# Learned estimates of DFT results for known or invented materials (not simulated directly)

NaY2S3 [Immm], (001) face by an ML model of the study of adsorption in HSE06+D4 (starting from r2SCAN's structures) => HSE06+D4 adsorption energy of nitrogen 0.63 eV
Fe2CoZn4 [C2/m], (001) face by ML-r2SCAN meta-GGA => meta-GGA (r2SCAN) adsorption energy for *H -0.23 eV
La8Mg7Al2Zn21Ge2 [Cm], (001) surface by an ML model of the study of adsorption in HSE06 (starting from r2SCAN's structures) => HSE06-calculated oxygen adsorption energy ΔE_O -1.69 eV
Pd2AuSe3 [P-3m1], (01-12) face by ML-RPBE => DFT (RPBE) adsorption energy for C* 3.89 eV